Surrogate-model predictions

crystal & functional & remark & work of separation W$_{sep}$ [J/m^2] \\
\hline
I-42d SiO2(110) on P2/c ScNbO4(010) & ML-estimated r2SCAN+rVV10 & - & 2.57 \\
hexagonal NbN(10$\bar{1}$2)/rhombohedral RbTmS$_{2}$(0001) & ML-estimated r2SCAN+rVV10 & this method failed a lab check: work of separation & 0.47 \\
P6/mmm TaB2(0001) on P2/c GdTaO4(001) & ML-estimated r2SCAN+rVV10 & this method failed a lab check: work of separation & 2.02 \\
D8m V$_{5}$Si$_{3}$(110)/hexagonal YB$_{2}$(11$\bar{2}$0) & ML-estimated r2SCAN+rVV10 & - & 3.45 \\
cubic Laves phase YNi$_{2}$(100)/α-W(110) & ML-estimated r2SCAN+rVV10 & - & 4.16 \\
orthorhombic BaAg$_{2}$(011)/tetragonal CsAgO(101) & ML-estimated r2SCAN+rVV10 & this method failed a lab check: work of separation & 0.73 \\
orthorhombic Y$_{3}$Ge$_{4}$(001)/α-Th(111) & ML-estimated r2SCAN+rVV10 & - & 2.06 \\
B2 NdCd(100)/B2 TbZn(110) & ML-estimated r2SCAN+rVV10 & - & 2.25 \\
tetragonal MgF$_{2}$(101)/tetragonal ZnF$_{2}$(101) & ML-estimated r2SCAN+rVV10 & - & 1.83 \\
CsCl-type ErMg(100)/tetragonal Mo$_{2}$B(001) & ML-estimated r2SCAN+rVV10 & - & 3.88 \\
B2 SmRh(110)/cubic SrTiO$_{3}$(110) & ML-estimated r2SCAN+rVV10 & this method failed a lab check: work of separation & 1.78 \\
Im-3m Cr(111) on P42/mnm CoF2(101) & ML-estimated r2SCAN+rVV10 & this method failed a lab check: work of separation & 1.62 \\
P4/mmm NbRu(101) on Cmcm TaB(001) & ML-estimated r2SCAN+rVV10 & - & 4.97 \\
R-3m B6O(01-12) on P4/nmm SnO(001) & ML-estimated r2SCAN+rVV10 & - & 2.08 \\
Fm-3m VN(100) on P6/mmm YB2(10-10) & ML-estimated r2SCAN+rVV10 & - & 3.07 \\
cubic LaH$_{2}$(111)/tetragonal MnIr(112) & ML-estimated r2SCAN+rVV10 & - & 2.42 \\
tetragonal Ti$_{5}$Si$_{4}$(001)/tetragonal AcOCl(001) & ML-estimated r2SCAN+rVV10 & this method failed a lab check: work of separation & 0.59 \\
tetragonal Ir$_{3}$Si(110)/orthorhombic Bi$_{2}$O$_{2}$S(110) & ML-estimated r2SCAN+rVV10 & this method failed a lab check: work of separation & 1.92 \\
Cu3Au-type HfIr$_{3}$(111)/orthorhombic PtF$_{4}$(100) & ML-estimated r2SCAN+rVV10 & this method failed a lab check: work of separation & 2.64 \\
cubic FeRh(100)/cubic NbN(100) & ML-estimated r2SCAN+rVV10 & - & 3.65 \\
α-Ta(110)/hexagonal TaB$_{2}$(10$\bar{1}$1) & ML-estimated r2SCAN+rVV10 & - & 4.49 \\
Fm-3m Cu(111) on Fm-3m InTe(100) & ML-estimated r2SCAN+rVV10 & - & 1.49 \\
C2 Ni5Ge3(100) on P63/mmc GaSe(0001) & ML-estimated r2SCAN+rVV10 & this method failed a lab check: work of separation & 0.72 \\
tetragonal TiSb$_{2}$(112)/orthorhombic Cu$_{2}$GeTe$_{3}$(121) & ML-estimated r2SCAN+rVV10 & - & 1.08 \\
tetragonal Zr$_{3}$Ge(100)/cubic Si(110) & ML-estimated r2SCAN+rVV10 & this method failed a lab check: work of separation & 3.71 \\
tetragonal MoSi$_{2}$(001)/rhombohedral RbYS$_{2}$(11$\bar{2}$0) & ML-estimated r2SCAN+rVV10 & this method failed a lab check: work of separation & 0.95 \\
cubic CoAl(110)/trigonal SrMg$_{2}$N$_{2}$(10$\bar{1}$1) & ML-estimated r2SCAN+rVV10 & this method failed a lab check: work of separation & 1.05 \\
Sc(0001) on LiGaO2(010) (β-NaFeO2 structure) & ML-estimated r2SCAN+rVV10 & this method failed a lab check: a work of adhesion's change between two substrates & 3.57 \\
cubic ScAl$_{3}$(100)/cubic SrS(100) & ML-estimated r2SCAN+rVV10 & this method failed a lab check: work of separation & 1.22 \\
Im-3m Fe(100) on P-3m1 SnS2(0001) & ML-estimated r2SCAN+rVV10 & this method failed a lab check: work of separation & 2.48 \\
hexagonal MgB$_{2}$(10$\bar{1}$0)/orthorhombic RuB$_{2}$(100) & ML-estimated r2SCAN+rVV10 & - & 3.65 \\
hexagonal PdTe(10$\bar{1}$0)/tetragonal LaCuOSe(102) & ML-estimated r2SCAN+rVV10 & this method failed a lab check: work of separation & 0.56 \\